Calculated results with some random noise added

compound; symmetry; case; functional; remark; result
polar orthorhombic HfO2; -; nearest-neighbor pair of a La atom occupying a Hf site and C substituting for O; approximate HSE06; -; binding energy of the -1 complex 0.7 eV
α-quartz SiO2; P3221; interstitial H directly beside N substituting for O; approximate HSE06; -; association energy for N_O(0) + H_i(+1) → N_O–H_i(+1) 1.4 eV
Si; Fd-3m; S_Si–V_Si complex carrying total charge 0, diamond-cubic; approximate r2SCAN; "By r2SCAN's final energies the form with 2 unpaired electrons is 0.03 eV lower, but its own barrier failed a test; By HSE06's final energies the form with 2 unpaired electrons is 0.12 eV lower, but its own barrier failed a test"; rate-limiting migration barrier (in all three dimensions) 2.34 eV
θ-Al2O3; C2/m; nearest-neighbour pair of F at a site normally held by O and N on the O sublattice; approximate HSE06; -; complex binding energy, F_O(-1) + N_O(-1) → F_O–N_O(-2) 0.19 eV
4H-SiC; P63mc; nearest-neighbour pair of the Al_Si substitutional defect and one B atom in place of a host C atom; approximate HSE06; -; ε(0/-1) above the valence band maximum 1.02 eV
monoclinic ZrO2; P21/c; Ge on Zr's site next to Y on Zr's site; approximate HSE06; -; complex binding energy with E_F at mid-gap 0.67 eV
β-Ga2O3; C2/m; Zn on Ga's site next to Zr on Ga's site; approximate HSE06; -; transition level above valence band (+1/0) 0.72 eV
anatase TiO2; -; Nb replacing a Ti atom next to the O vacancy; approximate HSE06; -; binding energy when E_F lies at mid-gap -0.42 eV